Estimates for ideal, clean interfaces

## LaMg2(111) (Fd-3m) with a Co2MnSn(110) (Fm-3m) overlayer
ML-predicted r²SCAN+rVV10 results
work of separation: 2.54 J/m²

## CaNb2O4(100) (Pbcm) with a TaN(10-10) (P-6m2) overlayer
ML-predicted r²SCAN+rVV10 results
remark: this method failed a lab check: work of separation
work of separation: 2.16 J/m²

## BAs(110) (F-43m) with a SrSe(100) (Fm-3m) overlayer
ML-predicted r²SCAN+rVV10 results
work of separation: 0.35 J/m²

## WO2(100) (tugarinovite structure)–Ga(010) interface
ML-predicted r²SCAN+rVV10 results
remark: this method has passed no lab check, and failed one on pairs that react
work of separation: 1.48 J/m²

## Fd-3m YPt2(110) on R-3m SrCN2(01-12)
ML-predicted r²SCAN+rVV10 results
remark: this method failed a lab check: work of separation
work of separation: 1.19 J/m²

## ZnGeO3(0001) (R-3) with a Zr(0001) (P63/mmc) overlayer
ML-predicted r²SCAN+rVV10 results
remark: this method failed a lab check: work of separation
work of separation: 2.12 J/m²

## Pt2Ge3(201) (Pnma) with a Re(10-10) (P63/mmc) overlayer
ML-predicted r²SCAN+rVV10 results
work of separation: 3.49 J/m²

## Cs2PtC2(11-20) (P-3m1) with a TaGe2(10-11) (P6222) overlayer
ML-predicted r²SCAN+rVV10 results
remark: this method failed a lab check: work of separation
work of separation: 0.86 J/m²